Estimated by a model fitted to DFT

compound; symmetry; system; functional; remark; result
monoclinic Ga2O3; -; (Mo_Ga + Mo_Ga) complex; estimated HSE; shallow levels aren't counted; (+/0) donor level above the valence band 3.07 eV
low quartz (SiO2); -; (K_i + V_Si) complex; ML-predicted HSE; shallow levels aren't counted; (+/0) donor level above the valence band 2.05 eV
monoclinic HfO2; P2_1/c, no. 14; (N_i + Al_Hf) complex; ML-HSE; shallow levels aren't counted; (2+/+) double donor level above the valence band 1.72 eV
4H-SiC; P6_3mc, no. 186; (Li_i + F_C) complex; ML-estimated HSE; shallow levels aren't counted; (4+/2+) transition level above the valence band 0.31 eV